Surrogate-model predictions

Crystal & System & Method & Neutral complex dissociation energy [eV] \\
\hline
3C-SiC & single Al atom replacing C with O occupying one C site as its nearest neighbour & ML-estimated HSE06 & 2.17 \\